Formula, Symmetry, Theory, Highest LO frequency of the IR-active modes [1/cm]
Mg2Ta3Zn4N9, P1, ML-r²SCAN, 878